{"formula": "Sr6CaGa6N10", "sg": "P2_1/c", "xc": "ML-r2SCAN", "static dielectric constant ε0": 19}
{"formula": "cubic ZnSe(100) on top of monoclinic GdTaO4(010), fit 2", "xc": "ML-r2SCAN+rVV10 with HSE06 band edges", "remark": "4f levels left out", "band offset VBM(ZnSe) − VBM(GdTaO4) [eV]": 3.5}
{"formula": "RbY4Be4Fe3Si4O22", "sg": "P1", "xc": "ML-HSE06", "estimated band gap [eV]": 2.0}
{"formula": "Pd (palladium)", "case": "dilute-limit V incorporation", "xc": "ML-r2SCAN", "enthalpy of dissolution of the solute from its elemental form [eV]": -1.5}
{"formula": "orthorhombic PtSi(100) on orthorhombic ZrSi2(010)", "xc": "ML-r2SCAN+rVV10", "remark": "this method failed a lab check", "W_sep [J/m²]": 3.4}
{"formula": "melt-quenched amorphous B-Ni-Pt (42 at.% Ni and 6 at.% Pt, balance B)", "xc": "ML-r2SCAN", "remark": "a learned potential made the glass", "energy of formation [eV per atom]": -0.1}
{"formula": "Ca4GeN4", "sg": "P2_1/c", "case": "interstitial Mn atom", "xc": "an ML model of the study of a defect (r2SCAN, against HSE06's band edges)", "remark": "further charges may be stable", "E_form (mid-gap Fermi level, growth conditions favoring the defect) [eV]": 1.9}
{"formula": "TaTi3C2", "sg": "P-3m1", "xc": "ML-revTPSS", "E_f [eV per atom]": -0.6}
{"formula": "AuCr/HfSiO4 gate stack", "xc": "ML-r2SCAN", "remark": "a learned potential made the glass", "unrelaxed work of adhesion [J/m²]": 0.7}
{"formula": "TaCoGe", "sg": "F-43m", "case": "(1 0 0) surface", "xc": "ML-r2SCAN", "γ_surf [J/m²]": 2.9}
{"formula": "melt-quenched amorphous Se-Si-Ge-S-Ga (20 at.% Si, 19 at.% Ge, 15 at.% S and 9 at.% Ga, balance Se)", "xc": "an ML model of a learned potential", "ρ [g/cm3]": 3.6}
{"formula": "SrMgPd2Si2", "sg": "P-3m1", "xc": "ML-r2SCAN", "elastic shear modulus [GPa]": 42}